Estimates, from a fitted model

For each compound: ML-estimated refractive index n; ML-estimated static dielectric constant
TiAlAgO4 2.1 13.3
AlH3Br3N 1.7 4.44
Tl3AsO4 (Pnma) 2.1 15.1
Sr3TaAl3Ge2O14 1.7 12.1
CaTi(GeO3)3 1.9 13.4
Al0.85Ga0.15Sb 3.4 12.5
CoTmAs2O6 1.9 9.5
LiBSi3O8 1.6 5.7
FeSi2IO6 (P-1) 1.8 7.1
Zn0.986Te0.755Sb0.2072P0.0518 3.1 11.7
Pd0.86Co0.14O2 3.4 14.8
SmSbO3 2.1 15.7
PH4BrO4 1.6 5.3
NiO3Sn 2.1 10.7
PtCa2O4 2.2 11.5
TiLi2Br6 2.1 12.0
KHgF3H4O2 1.5 7.1
Tl5O13F4 2.0 14.4
Ca5BaO6 1.9 15.0
SnEu2TeO4 2.3 15.4
MgY2SrO5 1.9 16.7
N2H8PtCl4 (P4/mmm) 1.8 4.96
S0.1Te0.9 4.8 36.7
V2TbRbLi2O8 (P-3m1) 1.8 10.5
InKI4 2.0 6.7
Pr3CoO6 2.2 18.2
Na3GaF6 (C2/m) 1.4 6.4
Te0.08S0.92O2 (Fm-3m) 1.7 6.9
Ca1.03Mn0.84Mg0.115Fe0.0141Cr0.0009C2O6 1.7 7.9
CaH12Br4N2O2 1.7 7.2
TiNaRb2F6 1.4 7.1
CaLa2O4 2.0 27.6